Surrogate-model predictions (not calculations).

Calculations on a (10-12)-oriented Li2PtGa surface (No. 194) with an ML model of the study of adsorption in HSE06+D4 (starting from r2SCAN's structures) yield an energy of adsorption of oxygen from D4-corrected HSE06 of -0.79 eV.